Within ML-DFT-HSE06, Na3OF in Pm-3m is found to have a predicted electronic band gap of 3.42 eV.
Zr2Sn2C in P-3m1 was studied in ML-DFT-HSE06, where its predicted electronic band gap equals 0.00 eV.
C7H5FO3 in Pnma, #62 was studied in ML-DFT-HSE06, where its predicted electronic band gap equals 4.10 eV.
Within ML-DFT-HSE06, Y4InN5 in P4/mmm, #123 is found to have a predicted electronic band gap of 0.91 eV.